Machine-learning estimates, not calculations

compound; theory; remark; W_sep [J/m²]
Pm-3m YbIn(110) on R-3c LaAlO3(10-14); ML-predicted r2SCAN+rVV10; this method failed a lab check: work of separation; 1.7
cubic TbZn(100)/orthorhombic Sc2S3(001) interface; ML-predicted r2SCAN+rVV10; this method failed a lab check: work of separation; 2.09
cubic ThN(100)/cubic HgPo(110) interface; ML-predicted r2SCAN+rVV10; -; 1.84
orthorhombic LaOS(201)/cubic ZrO2(111) interface; ML-predicted r2SCAN+rVV10; -; 1.07
hexagonal TaGe2(0001)/monoclinic Nb2O5(100) interface; ML-predicted r2SCAN+rVV10; this method failed a lab check: work of separation; 1.51
hexagonal BaAg5(0001)/tetragonal Ta5Ge3(101) interface; ML-predicted r2SCAN+rVV10; -; 2.25
orthorhombic AlGaN2(100) [wurtzite (11-20)]/tetragonal Ba2ZrO4(110) interface; ML-predicted r2SCAN+rVV10; -; 2.01
cubic ZnCr2O4(100)/cubic MgRh2O4(100) interface; ML-predicted r2SCAN+rVV10; -; 5.19
cubic TaN(100)/tetragonal Ti5Si4(001) interface; ML-predicted r2SCAN+rVV10; -; 2.69
orthorhombic Ni2Si(001)/hexagonal Ti3Se4(10-10) interface; ML-predicted r2SCAN+rVV10; -; 2.21
tetragonal Hf3Te2(001)/tetragonal CaGeN2(100) interface; ML-predicted r2SCAN+rVV10; this method failed a lab check: work of separation; 0.52
Fd-3m HfMo2(111) on Fm-3m AgCl(100); ML-predicted r2SCAN+rVV10; this method failed a lab check: work of separation; 2.87
Fm-3m Fe3Si(111) on P-1 Fe3Al2Si3(001); ML-predicted r2SCAN+rVV10; this method failed a lab check: work of separation; 4.26
hexagonal SrAg5(0001)/hexagonal Os(10-11) interface; ML-predicted r2SCAN+rVV10; -; 3.25
Na(110) on YAlO3(001) (orthorhombic perovskite structure); ML-predicted r2SCAN+rVV10; this method failed a lab check: a work of adhesion's change between two substrates; 0.66
Fd-3m Pd13Te3(100) on P4/nmm BaHCl(001); ML-predicted r2SCAN+rVV10; this method failed a lab check: work of separation; 0.7
cubic NaBr(100)/cubic Li3NbO4(100) interface; ML-predicted r2SCAN+rVV10; -; 0.32
P-3m1 Sm2O2Se(01-11) on Fm-3m LiH(100); ML-predicted r2SCAN+rVV10; -; 0.47
trigonal HfTe2(0001)/cubic Pd(100) interface; ML-predicted r2SCAN+rVV10; -; 1.53
monoclinic ZnWO4(010)/orthorhombic ScAlO3(100) interface; ML-predicted r2SCAN+rVV10; -; 1.3
Fm-3m HfC(100) on Pmmn Cu3Ge(001); ML-predicted r2SCAN+rVV10; -; 2.2
P4/nmm ZrS(001) on P63mc GaN(10-10); ML-predicted r2SCAN+rVV10; this method failed a lab check: work of separation; 1.33
Pb(111) on ZrO2(110) (polar orthorhombic hafnia structure); ML-predicted r2SCAN+rVV10; this method failed a lab check: a work of adhesion's change between two substrates; 0.64
cubic Co(100)/hexagonal CaAgAs(10-10) interface; ML-predicted r2SCAN+rVV10; this method failed a lab check: work of separation; 2.49